Q: What does ML-r²SCAN+U give for tetragonal Pr2NiO4 in I4/mmm?
A: The hole effective mass mh* is 0.96 m_0.

Q: What does ML-r²SCAN+rVV10 give for monoclinic C13H14BrNO3 in C2?
A: The hole effective mass mh* is 9.3 m_0.

Q: What does ML-DFT-r2SCAN give for monoclinic SrCaHf7O16 in Pc?
A: The hole effective mass mh* is 4.3 m_0.

Task: estimate the ML-r²SCAN+rVV10 result for monoclinic K12Rb2Mg2CuBr23 in P2/m.
Answer: hole effective mass mh* 8.0 m_0

Task: estimate the ML-r²SCAN+rVV10 result for tetragonal Mg5Cd10Te5Se6S4 in I-4m2.
Answer: hole effective mass mh* 0.72 m_0

Q: What does ML-r²SCAN+rVV10 give for triclinic CsNa2SbSe3S in P-1?
A: The hole effective mass mh* is 2.64 m_0.

Task: estimate the ML-r²SCAN+rVV10 result for triclinic C13H10BrClO2 in P-1.
Answer: hole effective mass mh* 7.8 m_0

Q: What does ML-r²SCAN+rVV10 give for monoclinic C8H8Br2O in P21?
A: The hole effective mass mh* is 6.8 m_0.